# Output of a DFT surrogate for materials that may not exist (not simulated directly)

Calculations on MgO(110) covered by Hf(0001) with ML-r2SCAN+rVV10 with HSE06 band edges yield an n-type SBH of 2.2 eV.